Surrogate-model predictions

ML-estimated r²SCAN+rVV10 predicts that Pt₂Ge₃(100) [Pnma]/C(110) [Fd-3m] (remark: this method failed a lab check: work of separation) has a work of separation of 3.5 J/m².

ML-estimated r²SCAN+rVV10 gives PtGe(001) [Pnma]/Al₂Ge₂O₇(11-1) [C2/c] (remark: this method failed a lab check: work of separation) a work of separation of 0.7 J/m².

ML-estimated r²SCAN+rVV10 gives Zr(0001) [P6₃/mmc]/CaSnO₃(010) [Pnma] (remark: this method failed a lab check: work of separation) a work of separation of 5 J/m².

ML-estimated r²SCAN+rVV10 gives ScPt(110) [Pm-3m]/SrHg(111) [Pm-3m] a work of separation of 1.7 J/m².

ML-estimated r²SCAN+rVV10 predicts that P42/mnm RuO2(110) on I41/amd BaCu2O2(001) (remark: this method failed a lab check: work of separation) has a work of separation of 1.4 J/m².

ML-estimated r²SCAN+rVV10 predicts that Ti₃Al(0001) [P6₃/mmc]/CuS(0001) [P6₃/mmc] has a work of separation of 4.2 J/m².

ML-estimated r²SCAN+rVV10 gives Cr(110) on MgB-terminated MgB₂(10−14) (aluminium diboride type) (remark: this method has passed no lab check, and failed one on pairs that react) a work of separation of 3.2 J/m².

ML-estimated r²SCAN+rVV10 predicts that CaCN₂(01-12) [R-3m]/Zr₃GeO₈(001) [I-42m] has a work of separation of 1.1 J/m².